{"compound": "monoclinic Fe3LiN3", "space_group": "P21/m", "method": "ML-r²SCAN", "cohesive energy E_c [eV/atom]": 4.4}
{"compound": "rhombohedral Os9Rh4W3", "space_group": "R-3m", "method": "ML-r²SCAN", "cohesive energy E_c [eV/atom]": 7.4}
{"compound": "NaCa3PtRh2Se3S4", "space_group": "P-42m", "method": "ML-r²SCAN", "cohesive energy E_c [eV/atom]": 4.4}
{"compound": "LiScGeS3", "space_group": "P21/m", "method": "ML-r2SCAN+rVV10", "cohesive energy E_c [eV/atom]": 4.6}
{"compound": "orthorhombic BaHfO6W", "space_group": "Pnma", "method": "ML-r²SCAN", "cohesive energy E_c [eV/atom]": 6.8}
{"compound": "rhombohedral Mn5NbTa6", "space_group": "R-3", "method": "ML-r²SCAN", "cohesive energy E_c [eV/atom]": 5.9}
{"compound": "orthorhombic Br7K2PbSbTe", "space_group": "Pbca", "method": "ML-r2SCAN+rVV10", "cohesive energy E_c [eV/atom]": 2.8}
{"compound": "orthorhombic CrSc2Zn", "space_group": "Cmcm", "method": "ML-r²SCAN", "cohesive energy E_c [eV/atom]": 3.4}